Learned estimates of DFT results (not simulated directly).

ML-HSE06 run on Li2HP3O9 in P1, (1-13) surface, from the bulk band edges finished: ionization energy = 9.58 eV
ML-r2SCAN+rVV10 run on Ag2 Au2 Bi5 Mg2 Te5 in C2/m finished: formation energy = -0.24 eV per atom
ML-r2SCAN run on SrZr2CN2 in P-3m1, (01-14) surface finished: work function = 2.46 eV
ML-r2SCAN+U+rVV10 run on Cl5 Cs3 Mn1 in I212121 (remark: without LO-TO splitting) finished: highest zone-center phonon = 284 cm⁻¹
ML-r2SCAN run on MgSc2S4 in Pnma finished: electronic permittivity = 6.07
ML-r2SCAN+rVV10 run on ML HfS2 on a PdTe2 electrode finished: unrelaxed work of separation = 0.24 J/m²
ML-r2SCAN+rVV10 run on In1 La1 S2 in P63/mmc, at 300 kelvin finished: isotopically pure lattice thermal conductivity = 1.09 W/(m K)
ML-r2SCAN run on Zr3Nb4In5CN4 in P4mm finished: predicted band gap = 0.00 eV